Within ML-r2SCANh, ZnCd$_{2}$S$_{3}$ [No. 36] is found to have a low-frequency dielectric constant of 8.
Ca$_{3}$RhO$_{6}$ [No. 148] was studied in ML-PBEsol+U, where its low-frequency dielectric constant equals 17.
ZnAlGeO$_{4}$F [No. 15] was studied in ML-r2SCAN, where its low-frequency dielectric constant equals 9.
Within ML-r2SCAN, Mg$_{2}$CdZn$_{2}$Se$_{5}$ [No. 119] is found to have a low-frequency dielectric constant of 8.
RbSmP$_{4}$O$_{12}$ [No. 33] was studied in ML-r2SCAN, where its low-frequency dielectric constant equals 6.5.
Within ML-r2SCAN, with HSE06's ε∞, calcium metavanadate [No. 14] is found to have a low-frequency dielectric constant of 30.
yttrium orthoscandate [No. 161] was studied in ML-r2SCAN, where its low-frequency dielectric constant equals 18.
Bi8HgGe7Se20 [P-1] was studied in ML-r2SCAN, where its low-frequency dielectric constant equals 51.